Surrogate-model predictions (not first-principles results):

| Crystal | Symmetry | Method | Mean sound speed [km/s] |
|---|---|---|---|
| Ca2MgGaRu3Au3 | P4mm | ML-r2SCAN | 2.2 |
| LiSmV4O12 | P3 | ML-r2SCAN | 3.0 |
| La2PtAu3Ga4 | P-4m2 | ML-r2SCAN | 1.9 |
| ZrRhGe | P-62m | ML-r2SCAN | 3.4 |
| BaZn2Sn3O8 | C2/m | ML-r2SCAN+U | 3.0 |
| CaMg2Al4 | C2/c | ML-r2SCAN | 3.9 |
| Ba4O(AsO4)2 | P21/c | ML-r2SCAN | 2.5 |
| Y3NbPt2 | P4/mmm | ML-r2SCAN | 2.3 |
| LaRu2RhTa2 | Cmmm | ML-r2SCAN | 2.4 |
| Ti2SnO5 | Pbam | ML-r2SCAN | 3.7 |
| Ti22H26Cd2N8O18 | P-1 | ML-r2SCAN+rVV10 | 3.9 |
| Sr2Au3Al6 | P-62m | ML-r2SCAN | 2.6 |